## trigonal GdYAg2O4 (P-3m1), vacancy-mediated silver self-diffusion, ion charge: 2, path: the easiest
ML-r2SCAN on a learned potential's paths results
migration energy ΔEm: 0.8 eV